Formula & Symmetry & Case & Functional & Remark & Result \\
\hline
crystalline Mo3NbC4 on amorphous ZrO2 with 7 O/nm² between them & - & - & ML-r2SCAN & a learned potential made the glass & unrelaxed work of adhesion 2.81 J/m^2 \\
ScHf$_{2}$Ga$_{3}$ & No. 38 & - & ML-r2SCAN & - & formation enthalpy -0.61 eV/atom \\
In$_{0.75}$Ga$_{0.25}$As–In$_{0.1875}$Al$_{0.8125}$As$_{0.25}$Sb$_{0.75}$ heterointerface on In$_{0.375}$Al$_{0.625}$As(001) & - & - & ML-HSE06 + SOC & this method failed a lab check & conduction band discontinuity ΔE$_{c}$ (positive if higher in In$_{0.1875}$Al$_{0.8125}$As$_{0.25}$Sb$_{0.75}$) 0.92 eV \\
amorphous Sb30As18Ge5Se47 & - & - & ML-r²SCAN+rVV10 & a learned potential made the glass & material density 5.07 g/cc \\
Na4Zr3NbSi21C4 & I4/m & - & ML-r2SCAN & - & electron-phonon resistivity at 300 K 48 uOhm cm \\
CrAs4O12 & C2/c & - & ML-HSE06 & - & ε$_{inf}$ 3.54 \\
InGaSb$_{2}$(100) [zincblende (110)]/InSe(0001) [P6$_{3}$/mmc] heterointerface & - & - & ML-r²SCAN+rVV10 with HSE06 band edges & - & valence band discontinuity ΔE$_{v}$ (positive if higher in InGaSb$_{2}$) 1.20 eV \\
Ca$_{2}$Mg$_{3}$Sc$_{3}$Pd$_{4}$ & No. 143 & (0001)-oriented surface & ML-RPBE & - & N adsorption energy (RPBE) -1.33 eV \\